| crystal | theory | unrelaxed W_sep [J m-2] |
|---|---|---|
| ML PtSe2 supported on Sn(100) | ML-r²SCAN+rVV10 | 0.5 |